# Machine-learning estimates for known or invented materials

ML-r2SCAN+rVV10 with HSE06 band edges run on CuInTe2(103) on top of MgAs4(100) finished: VBO (CuInTe2 − MgAs4) = 0.27 eV
ML-r2SCAN+rVV10 run on Sn(100)/single-layer GaS contact finished: work of adhesion W_adh for rigid separation = 0.30 J m-2
ML-r2SCAN with hybrid band edges run on a-Nd0.6B0.4O1.5/In2AsP interface (remark: a learned potential made the glass; this method failed a lab check; 4f levels left out) finished: CBO (Nd0.6B0.4O1.5 − In2AsP) = 3.39 eV
ML-r2SCAN run on ZnCu2 [No. 164], (01-12) face finished: γ_surf = 1.45 J m-2
ML-r2SCAN+rVV10 run on amorphous Al0.85La0.15O1.186N0.209 (remark: a learned potential made the glass) finished: mass density = 3.78 g/cm³
ML-RPBE run on Ir2Al4NiY2 [No. 12], (001) face finished: adsorption energy of atomic oxygen at the GGA-RPBE level = -2.09 eV
ML-r2SCAN run on Al10GaCu3O18 [No. 12] finished: hole effective mass mp* = 5.4 m₀
ML-r2SCAN run on AuBa8Si2 [No. 12] finished: predicted E_gap = 0.00 eV
ML-r2SCAN+rVV10 with HSE06 band edges run on monolayer PdSe2 on Y(0001) (remark: this method failed a lab check) finished: Schottky barrier Φn = 1.12 eV
ML-r2SCAN+rVV10 run on LiCl(100) on a LuPO4(100) substrate, coincidence cell 2 (remark: this method failed a lab check) finished: interfacial work of separation = 0.61 J m-2
ML-r2SCAN run on Pt3Bi on amorphous HfO2 (remark: a learned potential made the glass; this method failed a lab check) finished: effective work function of the metal on the dielectric = 4.58 eV
ML-r2SCAN+rVV10 run on P42/mnm GeO2(110) on Pm-3m CsPbCl3(110) (remark: this method failed a lab check) finished: interfacial work of separation = 0.72 J m-2
ML-r2SCAN run on amorphous Ta70Ni30 (at.%) (remark: a learned potential made the glass) finished: mass density = 15.02 g/cm³
ML-HSE06 run on FeMn2Sb2 [No. 72] finished: predicted E_gap = 0.00 eV
ML-HSE06 with spin–orbit coupling run on MgS0.5Se0.5/In0.0625Ga0.9375As0.8125P0.1875 heterostructure on InP(001) (remark: this method failed a lab check) finished: CBO (In0.0625Ga0.9375As0.8125P0.1875 − MgS0.5Se0.5) = -0.81 eV
ML-r2SCAN run on Rh3Ca on amorphous HfO2 (remark: a learned potential made the glass) finished: work of adhesion Wad for rigid separation = 2.68 J m-2
ML-r2SCAN+rVV10 run on NdOF [No. 166] finished: hole effective mass mp* = 2.95 m₀
ML-r2SCAN+rVV10 run on C4H11NO3Cr [P21/c] finished: predicted E_gap = 3.62 eV
ML-r2SCAN run on amorphous SiO2/HfO2 gate stack with 75% Sm–25% P oxide dipole layer (remark: a learned potential made the glass; this method failed a lab check; the HfO2 is largely crystalline) finished: threshold voltage shift = -0.427 V
ML-r2SCAN run on Pd(C) alloy at 400 K finished: grain boundary segregation free energy = -0.31 eV
ML-r2SCAN+U+rVV10 and HSE06 run on FeRb4O3 [No. 2] finished: static dielectric constant κ = 8.9
ML-r2SCAN+U run on MoO5P [No. 1], evaluated at temperature T = 300 K finished: isotope-pure lattice thermal conductivity (LTC) = 5.8 W/(m K)
ML-r2SCAN run on Y2Ir3Si5 [Ibam] finished: bulk modulus B = 174 GPa
ML-r2SCAN+rVV10 run on C22H30FeO4 [P-1] finished: electron effective mass = 14.1 m₀